{"formula": "triclinic Zn₃Zr₃SiO₁₁", "sg": "P1̄", "case": "Zn_Si, optimal growth conditions for forming the defect", "xc": "ML-r²SCAN with HSE06 band edges", "remark": "further charges may be stable", "ΔH_f (E_F = E_VBM + E_g/2) [eV]": 1.3}